# Approximate values from a learned model for possibly hypothetical materials (not first-principles results)

Compound  Method  Density [g/cm³]
non-crystalline gallium-titanium-germanium-selenium-sulfur (7 at.% Ga, 4 at.% Ti, 15 at.% Ge, 11 at.% Se and 63 at.% S)  an ML model of a learned potential  2.76
amorphous Ge17Si18Se65  an ML model of a learned potential  3.51
non-crystalline Si$_{18.4}$Ta$_{10.1}$Ti$_{3.2}$O$_{68.4}$  an ML model of a learned potential  3.80
non-crystalline germanium-selenium (12 at.% Ge and 88 at.% Se)  an ML model of a learned potential  4.01
non-crystalline Si$_{26.9}$Ta$_{5.5}$O$_{67.6}$  an ML model of a learned potential  3.02
amorphous Zn43Sr40Y17 oxynitride with 36% N  an ML model of a learned potential  4.35
amorphous Sb21Ge23S10Te37Si9  an ML model of a learned potential  4.98
amorphous Al68Si32 oxynitride with 14% N  an ML model of a learned potential  2.79
amorphous As47Ge13Se20Te20  an ML model of a learned potential  4.72
amorphous Si66Sc34 oxide  an ML model of a learned potential  2.63
amorphous Ta86Al11Mg3 oxynitride with 30% N  an ML model of a learned potential  6.09
non-crystalline Si$_{16.2}$Ta$_{12.8}$Sr$_{4.7}$O$_{61}$N$_{5.3}$  an ML model of a learned potential  4.69
non-crystalline Si$_{26.4}$La$_{5.5}$Ti$_{2.4}$O$_{65.8}$  an ML model of a learned potential  2.89
non-crystalline Si$_{21.6}$Mg$_{15.3}$Ti$_{4.6}$O$_{40.4}$N$_{18.1}$  an ML model of a learned potential  2.85
amorphous Sc50Si50 oxynitride with 38% N  an ML model of a learned potential  3.30
amorphous Al62Si27Y11 oxide  an ML model of a learned potential  3.00
non-crystalline aluminum-germanium-sulfur (8 at.% Al, 15 at.% Ge and 77 at.% S)  an ML model of a learned potential  2.22
non-crystalline Si$_{16.6}$Ti$_{8.5}$Al$_7$Ta$_{4.8}$O$_{43.5}$N$_{19.5}$  an ML model of a learned potential  3.79
non-crystalline Ta$_{17.5}$Si$_{16.8}$O$_{42}$N$_{23.6}$  an ML model of a learned potential  5.39
non-crystalline Al$_{14.6}$Ta$_{10.6}$Mg$_{7.3}$Si$_4$O$_{63.6}$  an ML model of a learned potential  4.67
non-crystalline Si$_{34}$Sc$_{2.2}$O$_{49.2}$N$_{14.7}$  an ML model of a learned potential  2.51
non-crystalline germanium-silicon-antimony-tellurium-selenium (27 at.% Ge, 16 at.% Si, 15 at.% Sb, 20 at.% Te and 22 at.% Se)  an ML model of a learned potential  4.64
non-crystalline silicon-antimony-sulfur (31 at.% Si, 20 at.% Sb and 49 at.% S)  an ML model of a learned potential  2.57
non-crystalline tantalum-germanium-selenium (18 at.% Ta, 19 at.% Ge and 63 at.% Se)  an ML model of a learned potential  4.94